All results below come from a machine-learned surrogate that estimates what the named method would give; none is a calculation or measurement. Some random noise has been added.

Here the relaxed separation work for the Au(111)/ReO3(110) (rhenium trioxide structure) interface after the addition of 5.1e14 B atoms per square centimetre (remark: not checked against measurements) is given by estimated DFT-r2SCAN as 0.33 J/m^2.
In the estimated DFT-r2SCAN description of Sn(100)/SiC(11-20) (4H structure) with 0.58 ML of C between film and substrate (remark: not checked against measurements), the relaxed work of separation is 1.5 J/m^2.
Estimated r2SCAN+rVV10 work of adhesion (energy per area to part the interface into relaxed surfaces, leaving the impurity where the energy is lower) for a film of Al(111) on Hf-ended HfB2(0001) (aluminium diboride structure) with N impurities at 1.0e15 cm⁻² at the interface (remark: this method has passed no lab check, and failed one on pairs that react): 2.6 J/m^2.
Going by estimated r2SCAN+rVV10, the separation energy per unit area (after relaxation, impurity kept on the side that minimizes the energy) for Cr(110) deposited over Cr at 0.29 monolayer coverage on N-ended TaN(0001) (tungsten carbide structure) (remark: this method has passed no lab check, and failed one on pairs that react) should be 3.29 J/m^2.
Based on estimated DFT-r2SCAN, the separation energy per unit area (after relaxation, impurity kept on the side that minimizes the energy) for an overlayer of Na(110) on TiSi2(001) (C54 structure) with N at a coverage of 1.50 ML at the buried interface (remark: not checked against measurements) is estimated at 1.0 J/m^2.
For reference, the estimated r2SCAN+rVV10 relaxed interfacial work of separation for a film of Cr(110) on MgO(001) (rock salt structure) with Zr impurities at 8.8e14 cm⁻² at the interface (remark: this method failed a lab check: a work of adhesion's change between two substrates) is 0.8 J/m^2.
The estimated DFT-r2SCAN relaxed film-substrate work of separation for the Pt3Sn(111)/MgF2(101) (rutile structure) boundary decorated with 11.8 atoms of Cl per square nanometre (remark: not checked against measurements) is 0.1 J/m^2.
Within the estimated DFT-r2SCAN approximation, the relaxed work of separation (impurity left on the energetically preferred surface) for TiN(001) on ZrO2(-111) (baddeleyite structure) with F at a coverage of 0.10 ML trapped beneath the film (remark: not checked against measurements) takes the value 0.9 J/m^2.
According to estimated DFT-r2SCAN, the interfacial work of separation (both surfaces relaxed, impurity retained by the one that binds it more strongly) for the Co(0001)/ZrSiO4(100) (zircon structure) interface with an amount of Cl equivalent to 0.40 ML (remark: not checked against measurements) equals 0.1 J/m^2.
Entry for the Sb(0001)/GaN(11-20) (wurtzite structure) junction incorporating 7.9 S atoms per square nanometre (remark: not checked against measurements): estimated DFT-r2SCAN relaxed separation work = 0.1 J/m^2.
